# Approximate values from a learned model for possibly hypothetical materials (not calculations)

| formula | symmetry | system | functional | remark | result |
|---|---|---|---|---|---|
| Ca8 O31 Ta16 | Pm | - | ML-GW (G0W0 from r2SCAN) | - | predicted VBM–CBM gap 1.63 eV |
| Be4MnO5 | R3m | - | ML-r2SCAN+U and HSE06 | - | electronic dielectric constant 3.24 |
| Co/SiGe(110) Schottky contact | - | - | ML-r2SCAN | - | interfacial energy γ 1.12 J/m2 |
| Li2ZrS3 | C2/m | (001) surface, from the bulk band edges | ML-r2SCAN+rVV10 | - | VBM depth below vacuum 4.68 eV |
| O4 Sc1 Ta1 | Pnc2 | - | ML-r2SCAN | - | hole mass 3.6 m0 |
| Ag2BeSnTe4 | I-42m | (110) surface | ML-r2SCAN+rVV10 | - | surface energy γ 0.43 J/m2 |
| CuZn(110)/SrO(110) (rock salt structure) | - | - | ML-r2SCAN+rVV10 with HSE06 band edges | - | n-type SBH 1.69 eV |
| Au6 Hf1 Pt1 | P4/mmm | - | ML-r2SCAN | - | E_form -0.26 eV atom⁻¹ |
| O4 Tm1 W1(010) slab | P-1 | - | ML-r2SCAN | 4f levels left out | VBM depth below vacuum 4.52 eV |
| wurtzstannite Ag2ZnSnS4 | - | - | ML-r2SCAN and PBEsol+U | - | static ε_r 10.2 |
| Tl(0001) on BeAl2O4(101) (olivine structure) | - | - | ML-r2SCAN+rVV10 | this method failed a lab check | interfacial cleavage energy 0.58 J/m2 |
| Fm-3m TiN(100) on I-42d CuAlTe2(001) | - | - | ML-r2SCAN+rVV10 with HSE06 band edges | this method failed a lab check | n-type SBH 1.29 eV |
| junction between β-Al0.25In0.5Ga1.25O3 and β-Ga1.5In0.5O3, coherently strained to (−201)-oriented β-Ga2O3 | - | - | an ML model of a dielectric-dependent hybrid with spin–orbit coupling | this method failed a lab check | VBO (β-Al0.25In0.5Ga1.25O3 − β-In0.5Ga1.5O3) 0.04 eV |
| In1 Pt4 Y1 | Amm2 | - | ML-r2SCAN | - | E_form -0.86 eV atom⁻¹ |
| Ba1 O4 Rh2(100) slab | Fd-3m | from the bulk band edges | ML-HSE06 | - | VBM depth below vacuum 4.23 eV |
| Al | P63/mmc | dilute Pt solute | ML-r2SCAN | - | dissolution energy from the elemental solute -2.08 eV |
| Os1 Te4 W2 | P-1 | migration of the tellurium vacancy, path: the easiest | ML-r2SCAN on a learned potential's paths | - | barrier height for migration 1.77 eV |
| Cr2CCl2 (2L) | - | - | ML-r2SCAN+rVV10 | this method failed a lab check | reversible work of separation per unit interface area 0.260 J/m2 |
| FePMoO7 | P-1 | - | ML-r2SCAN+U and HSE06 | - | electronic dielectric constant 3.47 |
| Ac3 In1 O6 | Cmc2_1 | In_Ac–Ac_In double antisite, charge: 0 | ML-r2SCAN | - | antisite pair formation energy (nearby sites) 1.57 eV |
| In1 Pt3 Sn4 Sr2 | P-4m2 | - | ML-r2SCAN | - | predicted VBM–CBM gap 0.00 eV |
| amorphous P24Te47Se29 (at.%) | - | - | ML-r2SCAN with HSE06's shift | a learned potential made the glass; this method failed a lab check | predicted Tauc gap 0.80 eV |
| largely disordered Zn3Ca/a-Al2O3 stack | - | - | ML-r2SCAN | a learned potential made the glass; this method failed a lab check | effective work function (EWF) 3.40 eV |
| Ag2 Bi1 Se4 Y1 | I4/mcm | - | ML-r2SCAN+rVV10 | - | static ε_r 70 |